Surrogate-model predictions

GaN, antisite Ga on the N sublattice neighboring the H interstitial; ML-estimated DFT-HSE06; pairing energy for neutral pair from neutral constituents (isolated defects minus complex): 2.2 eV
HfO2 (space group No. 29), Ba substitutional on Hf neighboring an Y substitutional on Hf; ML-estimated DFT-HSE06 (remark: shallow levels aren't counted); (+/0) defect level below the bottom of the conduction band: 5.47 eV
CuAu-type In0.5Ga0.5As, K substitutional on In neighboring a Si substitutional on Ga, an ordered alloy; ML-predicted DFT-HSE06; pairing energy for Fermi level in the middle of the gap (isolated defects minus complex): 0.66 eV
ordered Hf0.5Zr0.5O2 (space group No. 7), missing Zr atom neighboring the Mn interstitial, an ordered alloy; ML-predicted DFT-HSE06 (remark: shallow levels aren't counted); (2-/3-) defect level above the top of the valence band: 4.02 eV
GaAs (space group F-43m), vanadium migration by the interstitial mechanism, zinc-blende, charge +1; estimated DFT-HSE06; migration barrier: 1.06 eV
AlN, Mn substitutional on Al neighboring the Al self-interstitial; ML-predicted DFT-HSE06; pairing energy for Mn_Al[-] + Al_i[-] -> (Mn_Al-Al_i)[2-] (isolated defects minus complex): 1.34 eV
ZnSe, C substitutional on Se neighboring the Cu interstitial; estimated DFT-HSE06; pairing energy for C_Se[-] + Cu_i[+] -> (C_Se-Cu_i)[0] (isolated defects minus complex): 1.12 eV
SnO (space group No. 129), migration of the Zr interstitial, tetragonal, q = +2; ML-DFT-r2SCAN; migration barrier: 0.91 eV